formula & space group & case & method & remark & result \\
\hline
trigonal AlSi$_{2}$S & P$\bar{3}$m1 & substitutional Sb on the S site (SbS), growth conditions most conducive to defect formation & ML-r2SCAN with HSE06 band edges & further charges may be stable & formation energy with Fermi level in mid gap 0.99 eV \\
Ba3Si3Sn2O13 & R3m & O migration by the interstitial mechanism, path: the easiest & ML-HSE06 on a learned potential's paths & - & migration barrier 1.06 eV \\
rhombohedral ordered Ti$_{0.75}$Zr$_{0.25}$S$_{2}$ & R$\bar{3}$m & substitutional Pt on the Ti site (PtTi) & ML-DD-RSH-CAM & further charges may be stable & transition level above valence band (+1/0) 0.16 eV \\
Ga2CS & Pmc21 & (010) surface & ML-r²SCAN & - & ionization potential 5.66 eV \\
tetragonal Sr$_{7}$Sc$_{6}$AlPO$_{21}$ & I4$_{1}$/amd & - & ML-r²SCAN & - & formation energy -3.29 eV per atom \\
yttrium in gold at 500 K & - & - & ML-r²SCAN & - & free energy of segregation to grain boundaries -0.46 eV \\
tetragonal Y$_{3}$Ni$_{2}$Ga & P4/mmm & - & ML-r²SCAN & - & shear modulus 38.1 GPa \\
amorphous Ga$_{0.42}$Si$_{0.37}$Mg$_{0.21}$O$_{1.58}$ & - & - & ML-r2SCAN with HSE06's shift & a learned potential made the glass; this method failed a lab check & predicted Tauc gap 4.43 eV \\
triclinic La$_{17}$Sc$_{6}$CrO$_{36}$ & P1 & neutral La vacancy defect (VLa), La-rich limit & ML-r²SCAN & - & formation energy 9.81 eV \\
(010) orthorhombic ordered Cs$_{0.5}$Na$_{0.5}$C surface & Pbcm & - & ML-r²SCAN & - & surface energy 0.22 J/m² \\
amorphous Si$_{0.64}$B$_{0.24}$Ti$_{0.12}$O$_{1.88}$ & - & - & ML-r²SCAN & a learned potential made the glass & static dielectric constant 4.34 \\
film of ZrRh$_{3}$(110) on AlP(110) & - & - & ML-r2SCAN+rVV10 with HSE06 band edges & this method failed a lab check & electron barrier 0.87 eV \\
W2Se3S & P3m1 & - & ML-r2SCAN+rVV10 & - & mean linear thermal expansion at 300 K 7.4 ppm/K \\
(01$\bar{1}$4) trigonal LaCuZnAs$_{2}$ surface & P3m1 & - & ML-r²SCAN & - & surface energy 0.61 J/m² \\
bismuth in cobalt at 650 K & - & - & ML-r²SCAN & - & free energy of segregation to grain boundaries -1.06 eV \\
orthorhombic Co$_{2}$Si$_{3}$ & Pbcn & substitutional Rh on the Si site (RhSi) & ML-r2SCAN with HSE06 band edges & further charges may be stable & transition level above valence band (0/-1) 0.60 eV \\
Ba2ZnGeSi2 & C2/m & - & ML-r²SCAN & - & predicted band gap 0.00 eV \\
Ca3HfCu8 & P-3m1 & (01-13) surface & ML-r²SCAN & - & surface energy 1.05 J/m² \\
monoclinic barium hexathiohypodiphosphate (Ba$_{2}$P$_{2}$S$_{6}$) & P2$_{1}$/c & substitutional Cl on the S site (ClS), growth conditions most conducive to defect formation & ML-r2SCAN+rVV10 with HSE06 band edges & further charges may be stable & formation energy with Fermi level in mid gap 1.41 eV \\
HfGe4HSeBr3Cl6 & R3m & - & ML-r2SCAN+rVV10 & - & predicted band gap 2.51 eV \\
In0.375Ga0.625N/In0.125Al0.75Ga0.125N on GaN(0001) & - & - & ML-HSE06 + SOC & this method failed a lab check & electron barrier from the first layer into the second 1.43 eV \\
(3$\bar{2}$$\bar{1}$2) rhombohedral MgTe$_{6}$O$_{13}$ surface & R$\bar{3}$ & - & ML-r2SCAN+U & - & ionization potential 6.27 eV \\
amorphous Ge93Ti7 oxynitride with 38% N & - & - & ML-r²SCAN & a learned potential made the glass & predicted gap with tail states 2.31 eV \\
Pd$_{2}$SbTe$_{2}$ (2L) & - & - & ML-r2SCAN+rVV10 & this method failed a lab check & work of separation 0.591 J/m² \\